Estimates for ideal, clean interfaces

| formula | functional | remark | W_sep [J m⁻²] |
|---|---|---|---|
| film of CoAl₂O₄(100) (Fd-3m) on LiF(100) (Fm-3m) | ML-r²SCAN+rVV10 | - | 0.69 |
| film of SrPd₂(110) (Fd-3m) on HoTl(100) (Pm-3m) | ML-r²SCAN+rVV10 | - | 3.09 |
| film of ZrRu(111) (Pm-3m) on HoHg(111) (Pm-3m) | ML-r²SCAN+rVV10 | - | 3.48 |
| Ta(110)/BiOCl(001) stack | ML-r²SCAN+rVV10 | this method failed a lab check: a work of adhesion's change between two substrates | 0.72 |
| I4/mcm Ta2Si(211) on I41/amd WB(001) | ML-r²SCAN+rVV10 | - | 4.76 |
| film of Ti₄O₅(100) (I4/m) on SnF₄(001) (I4/mmm) | ML-r²SCAN+rVV10 | this method failed a lab check: work of separation | 2.91 |
| film of Cu(100) (Fm-3m) on KCuO₂(010) (Cmcm) | ML-r²SCAN+rVV10 | this method failed a lab check: work of separation | 0.32 |
| film of PdGe(101) (Pnma) on Ta₅B₆(010) (Cmmm) | ML-r²SCAN+rVV10 | - | 3.41 |
| Fm-3m Cu(111) on I4/mmm NbGa3(001) | ML-r²SCAN+rVV10 | - | 3.01 |
| film of LiCl(100) (Fm-3m) on Na₃P(0001) (P6₃/mmc) | ML-r²SCAN+rVV10 | - | 0.33 |
| film of Co₂FeAl(110) (Fm-3m) on ZnGa₂O₄(100) (Fd-3m) | ML-r²SCAN+rVV10 | this method failed a lab check: work of separation | 2.43 |
| P21/m HfSe3(10-1) on Ama2 Sr2GeSe4(100) | ML-r²SCAN+rVV10 | - | 0.41 |
| film of Na₃PaF₈(110) (I4/mmm) on Sr₂GeSe₄(100) (Ama2) | ML-r²SCAN+rVV10 | - | 0.9 |
| film of NbC(100) (Fm-3m) on ScN(100) (Fm-3m) | ML-r²SCAN+rVV10 | this method failed a lab check: work of separation | 3.29 |
| film of C(111) (Fd-3m) on BaAgSb(10-12) (P6₃/mmc) | ML-r²SCAN+rVV10 | - | 0.73 |
| film of Sr₃Ti₂O₇(001) (I4/mmm) on ScPdSb(100) (F-43m) | ML-r²SCAN+rVV10 | - | 0.72 |